Compound & Space group & Method & Largest gap in the vibrational density of states (VDOS) [cm^-1] \\
\hline
CuNiS$_{2}$ & P$\bar{4}$2m, #111 & ML-r2SCAN & 32 \\
Na$_{2}$HgSI$_{2}$ & Cmc2$_{1}$, #36 & ML-r2SCAN+rVV10 & 73 \\
CsYMo$_{2}$O$_{8}$ & P2/c, #13 & ML-r2SCAN & 186 \\
Sr$_{2}$YCrO$_{5}$ & P$\bar{4}$2$_{1}$m, #113 & ML-r2SCAN & 24 \\